# ML estimates for known or invented materials

formula & space group & case & theory & remark & result \\
\hline
Be2PtAu & Fm-3m, #225 & - & ML-r2SCAN meta-GGA & - & compression modulus 193 GPa \\
Fd-3m LaNi2(111) on Fm-3m CaSe(100) & - & - & ML-r2SCAN+rVV10 & this method failed a lab check & ideal work of separation (W_sep) 0.97 J/m² \\
KTeSe3 & P21/c, #14 & neutral V(Se) center, at the Se-rich extreme & ML-r2SCAN meta-GGA & - & defect formation energy 0.40 eV \\
SnBi24GeO40 & P23, #195 & (201) slab & ML-r2SCAN meta-GGA & - & specific surface energy 0.58 J/m² \\
silver containing dissolved magnesium at 450 kelvin & - & - & ML-r2SCAN meta-GGA & - & segregation free energy at grain boundaries (ΔF_seg) -0.15 eV \\
amorphous Sb44Se56 & - & - & ML-HSE06 hybrid DFT & a learned potential made the glass & predicted electronic band gap ignoring tail states 1.72 eV \\
Na2Si2H & C2/c, #15 & - & ML-HSE06 hybrid DFT & - & predicted Eg 1.06 eV \\
MnOBr2 & C2/m & (001) surface, from the bulk band edges & ML-r2SCAN meta-GGA & - & valence band maximum below the vacuum level 6.58 eV \\
interface of GaAs with Zn0.6875Cd0.3125S0.125Se0.625Te0.25, pseudomorphic on Ge(110) & - & - & ML-HSE06 with spin–orbit coupling & this method failed a lab check & conduction band offset (Zn0.6875Cd0.3125S0.125Se0.625Te0.25 relative to GaAs) -0.06 eV \\
PtTe–single-layer InSe interface & - & - & ML-r2SCAN+rVV10 & - & ideal work of separation (unrelaxed) 0.31 J/m² \\
amorphous Fe90B8Ti2 & - & - & ML-r2SCAN meta-GGA & a learned potential made the glass; the modulus is about 15% above a fully relaxed glass's & E-modulus 150 GPa \\
Zr6ScTa5N12 & Pmm2 & - & ML-r2SCAN meta-GGA & - & predicted Eg 0.00 eV \\
LiCsO & Pnma, #62 & - & ML-r2SCAN meta-GGA & - & hole mass 6.2 mₑ \\
RhSrP2S & I4mm, #107 & - & ML-r2SCAN meta-GGA & - & Drude plasma frequency 3.81 eV \\
Ba2PoF2 & I4/mmm, #139 & - & ML-r2SCAN+rVV10 & - & E_form -3.28 eV/atom \\
Rh(111) deposited on N-terminated TaN(0001) (tungsten carbide structure) & - & - & ML-r2SCAN+rVV10 & this method failed a lab check & separation work 3.37 J/m² \\